However they are worded, all statements below give machine-learned estimates of the named method's results, not calculations or measurements. Some random noise has been added.

When Cr replacing Sn paired with Br replacing O in rutile SnO₂ is treated with ML-predicted HSE, the association energy (positive if bound) for neutral defects is 3.0 eV.
According to ML-predicted HSE, the association energy (neutral pair from neutral constituents, energy released on pairing) for the Zn interstitial complexed with a S substitutional on N in zinc-blende BN equals 0.28 eV.
Here the binding energy of the complex (neutral defects, positive = bound) for interstitial Li next to interstitial vanadium in monoclinic ZrO2 (P21/c) is given by ML-predicted HSE as 0.74 eV.
In this work, the pair binding energy (energy released on pairing) for neutral pair from neutral constituents for a defect pair of Ti-site vanadium and Ti-site C in anatase (titanium dioxide) at the ML-predicted HSE level is about 1.32 eV.
The predicted E_bind for neutral pair from neutral constituents (> 0 is attractive) for the W–W complex (W_i–W_i) in HfZrO4 (#7, an ordered alloy), using ML-predicted HSE, is about 1.2 eV.
Within the ML-predicted HSE approximation, the binding energy (positive if they attract) (between neutral defects) for a pair made of Co replacing Al and a N vacancy in wurtzite AlN (P6₃mc) takes the value 2.4 eV.
The table lists the ML-predicted HSE E<sub>bind</sub> (energy released on pairing) for neutral pair from neutral constituents for a niobium substitutional on zinc neighboring a magnesium substitutional on zinc in zinc telluride (ZnTe) as 0.7 eV.
This section concerns the Ag adatom directly beside the La-on-Mo substitution in 1L-MoS2, whose pair stabilization energy (energy saved by combining two neutral defects into a neutral complex) in ML-predicted HSE is 2.1 eV.
Property: binding energy (positive if they attract) (between neutral defects); system: a vacancy of Se next to P on Se's site in zinc-blende ZnSe (F-43m); ML-predicted HSE value: 2.1 eV.
For the Mo-Ca pair (Mo_i–Ca_Si) in 4H-SiC (P63mc), the E_b for neutral defects (> 0 is attractive) at the ML-predicted HSE level of theory is 3.6 eV.
With exchange and correlation described by ML-predicted HSE, the binding energy (positive if they attract) (between neutral defects) for an interstitial Zn atom adjacent to a substitutional Mg impurity at the Cd site (Zn_i–Mg_Cd) in zinc blende cadmium(II) telluride is 0.68 eV.
The ML-predicted HSE result for the binding energy (separated minus paired, all defects neutral) of a pair of adjacent defects in 1L-WSe2 comprising an extra Cr atom on the monolayer and Be occupying one W site is about 4.1 eV.
System: a complex of a B interstitial defect and Co at a substitutional site in cubic carbon (Fd3̄m, No. 227); functional: ML-predicted HSE; pairing energy (neutral pair from neutral constituents, positive = bound): 6.0 eV.
